Surrogate-model predictions

compound & symmetry & system & theory & remark & result \\
\hline
alpha-quartz SiO2 & P3221 & B on Si's site next to interstitial O & ML-HSE06 & - & pair binding energy (isolated defects minus complex) for E_F at midgap 0.64 eV \\
monoclinic HfO2 & P21/c & Fe on Hf's site next to S on O's site & surrogate HSE06 & - & pair binding energy (isolated defects minus complex) for Fe_Hf^0 + S_O^+2 → (Fe_Hf-S_O)^+2 2.41 eV \\
β-Si3N4 & - & P_N-C_N pair & ML-estimated HSE06 & - & pair binding energy (isolated defects minus complex) for C_N^-1 + P_N^-2 → (C_N-P_N)^-3 -0.61 eV \\
anatase TiO2 & I41/amd & B on Ti's site next to C on Ti's site & estimated HSE06 & shallow levels aren't counted & trap level E_t − E_v (+2/+1) 0.71 eV \\
AlAs & - & interstitial gallium diffusion, q=0 & estimated r2SCAN & - & migration barrier 1.18 eV \\
MgO & - & F_i-B_Mg pair & ML-estimated HSE06 & - & pair binding energy (isolated defects minus complex) for B_Mg^+1 + F_i^-1 → (B_Mg-F_i)^0 1.69 eV \\
LaAlO3 & R-3c & W migration by the interstitial mechanism, rhombohedral, charge +3 & ML-r2SCAN & - & migration barrier 2.21 eV \\
Pt & - & zinc–vacancy pair moving on the platinum sublattice & surrogate r2SCAN & - & migration barrier 1.21 eV \\
ordered zinc-blende Si0.5Ge0.5 & - & interstitial selenium diffusion, q=0 & ML-HSE06 & - & migration barrier 1.55 eV \\
sapphire (Al2O3) & - & Nb_Al-In_Al pair & ML-predicted HSE06 & shallow levels aren't counted & trap level E_t − E_v (−1/−2) 7.37 eV \\
tetragonal GeO2 & - & P_O-As_Ge pair & ML-HSE06 & - & pair binding energy (isolated defects minus complex) for As_Ge^+1 + P_O^+5 → (As_Ge-P_O)^+6 -0.98 eV \\
rock-salt ZrN & - & germanium–vacancy pair moving on the zirconium sublattice & ML-estimated r2SCAN & - & migration barrier 3.5 eV \\
ZnTe & F-43m & interstitial O next to interstitial O & estimated HSE06 & - & pair binding energy (isolated defects minus complex) for E_F at midgap 0.37 eV \\
C & Fd-3m, #227 & Be_i-N_C pair & estimated HSE06 & - & pair binding energy (isolated defects minus complex) for N_C^-1 + Be_i^0 → (N_C-Be_i)^-1 2.48 eV \\
Si2N2O & Cmc21 & B migration by the interstitial mechanism, orthorhombic, charge 0 & ML-estimated HSE06 & - & migration barrier 0.98 eV \\
cubic BAs & F-43m, #216 & Te_As-N_As pair & estimated HSE06 & - & pair binding energy (isolated defects minus complex) for N_As^-1 + Te_As^+1 → (N_As-Te_As)^0 0.69 eV \\